To the reader: each result here is what a machine-learned model estimates the named functional would give, not a calculation or measurement. Some random noise has been added.

The surrogate HSE06 prediction for the pairing energy (isolated neutral defects minus neutral pair, positive if bound) of a pair of adjacent defects in MoS2 (P63/mmc) comprising Ta at a site normally held by Mo and interstitial Pt is 1.3 eV.
Using surrogate HSE06, we find that the complex binding energy (sum of the two neutral formation energies minus that of the neutral pair) for a single Hf interstitial adjacent to Co at an interstitial site in SrTiO3 is about -0.2 eV.
Surrogate HSE06 puts the neutral binding energy (referenced to the two isolated neutral defects, positive if pairing is favoured) for Bi on the Te sublattice immediately neighbouring Cr occupying one Cd site in zinc-blende CdTe at 1.4 eV.
For a system consisting of an interstitial Al atom in the first coordination shell of N on the O sublattice in MgO, the surrogate HSE06 defect binding energy (pair and separate parts all uncharged, positive means bound) is 5.5 eV.
We consider substitutional Be on the Cu site with a vacant O site as its nearest neighbour in Cu2O, for which the surrogate HSE06 binding energy (drop in energy from two distant neutral defects to one neutral pair) is 0.02 eV.
We consider Mo on the Ce sublattice in the first coordination shell of substitutional Ni on the Ce site in CeO2, for which the surrogate HSE06 pair stabilization energy (energy saved by combining two neutral defects into a neutral complex) is 0.9 eV.
System: the Fe_i defect adjacent to B at an interstitial site in BN (F-43m); functional: surrogate HSE06; binding energy (separated minus paired, all defects neutral): 1.7 eV.
